Estimates, from a fitted model

# ML-estimated modulus of compression [GPa]; ML-estimated Debye temperature [K]; ML-estimated volume per atom V₀ [Å³]; ML-estimated melting point [kelvin]; ML-estimated thermal conductivity [W/(cm K)]
IrK2O3: 58 271 16.15 1196 0.0255
FeSi2BiO7: 85 435 12.57 1402 0.0273
Ni2Te2O7: 120 445 11.30 1354 0.0464
Ta0.27Be0.73B: 225 813 8.08 2428 0.56
Ta0.9Cs0.1Se2 (space group P-3m1): 38.1 172 23.7 1597 0.0344
Er2AlO4: 149 431 13.34 2337 0.0419
Tb2Au5I21: 13.4 105 39.3 612 0.00433
LiGa2(OH)6Br: 36.3 356 11.09 797 0.0178
WCu2: 205 360 13.04 1599 0.367
Zr0.73Er0.27CoSb: 125 366 18.78 1880 0.070
CuWS4: 31.2 224 21.0 984 0.0474
HfGa2O5: 170 479 11.59 2056 0.056
Pr2Ti3Nb6Ir2O28: 146 438 12.36 1618 0.0155
InAsO4: 88 395 12.81 1523 0.106
MgSn: 41.1 224 24.3 782 0.61
Pb(HO)2: 21.1 194 12.74 688 0.0225
Ta0.7614Nb0.0486CoSb: 150 326 17.75 1621 0.0366
Ti2MoS: 177 447 15.13 2018 0.078
V0.05Ta1.95H0.94 (space group C222): 206 305 12.90 1925 0.290
Ca2FeH6: 62 585 9.69 1354 0.0417
Sr0.92Pd4Sb1.19Sn10.81: 79 198 23.4 915 0.114
Sn0.99Cr0.01S: 35.5 221 24.4 1111 0.0143
Fe1.01Se0.96S0.04: 32.9 206 19.09 1230 0.0399
FeS0.399Se0.931: 32.7 227 17.65 1065 0.0308
DyMgPd2: 95 216 18.72 1449 0.345
Y2SeO6: 141 467 12.53 1814 0.0405
Be3In2Ge6O18: 143 505 12.23 1761 0.057
Mn2Al6Zn3Se12S4: 44.8 264 23.8 1320 0.0156
V2Pd2O7: 49.5 296 13.31 1171 0.055
Rb3O20 (space group Cmmm): 11.5 199 16.41 385 0.0114
Al0.31Fe0.69HO2: 157 658 8.48 1215 0.058
Cr0.6V0.4: 204 517 12.59 1989 0.473